Approximate values: calculated results with some random noise added.

For vanadium migration by the interstitial mechanism in BN (P63/mmc, hexagonal, charge +2, unpaired electrons: 3), we find the approximate DFT-HSE06 migration barrier in the (0 0 1) plane to be 1.58 eV.
Note that the approximate DFT-HSE06 3D migration barrier for interstitial lithium (Li_{i}) diffusion in rhombohedral LaAlO3 (charge state +1) is about 0.43 eV.
Evaluating the 3D migration barrier for V_{Al}-mediated Hf_{Al} diffusion in zinc-blende AlAs (charge state -2) with approximate DFT-HSE06 gives about 2.06 eV.
Density functional theory with approximate DFT-r2SCAN puts the 3D migration barrier for interstitial nitrogen (N_{i}) diffusion in tetragonal ZrO2 (charge state +3) (remark: The lowest form's or the saddle's largest moves, in the smaller cell and then in HSE06, add up to over 0.8 Å, so HSE06's value is less sure) at 0.96 eV.
The 3D migration barrier that approximate DFT-r2SCAN assigns to interstitial arsenic (As_{i}) diffusion in cuprite Cu2O (charge state +1) (remark: The lowest form's or the saddle's largest moves, in the smaller cell and then in HSE06, add up to over 0.8 Å, so HSE06's value is less sure) is about 0.2 eV.
